Estimates, from a fitted model

The ML-estimated Poisson's ratio ν shown by Sb4 Sc1 Si1 Ti6 is 0.25.
material=Cs2RbGe2Cl7, property=ML-estimated Poisson ratio, value=0.25
At room temperature, Fe2 Ge2 H2 O7 has an ML-estimated Poisson's ratio of 0.32.